Estimates, from a fitted model

Columns: ML-estimated melting temperature T_m [K]; ML-estimated hardness [GPa]; ML-estimated modulus of compression [gigapascals]
IrSn₂La 1700 3.41 98
Rb₃Li₃In₂CdSe₇ 1100 1.43 24.3
Cu₀.₉₈Mg₀.₀₂O (P6₃mc, hexagonal) 1400 4.56 128
Zn₂As 940 2.54 63
SrRh2O4 1900 9.9 174
AlSr 1100 2.13 32.3
Mn₃SrF₈ 1300 2.40 76
Tb₂C₂O₇ 1500 4.98 117
CeK₂Cl₅ 930 0.86 21.8
YbZn11 1000 3.89 81
Ni5AsB2 1400 8.2 199
B₄PtO₈ (C2/c, monoclinic) 1300 18.2 154
SnTe₂ 840 0.92 29.0
SrFeCO4 1400 4.07 90
CuBi(PO3)2 1100 5.1 53
Na₄Ge (Pa3̄, cubic) 790 1.19 19.2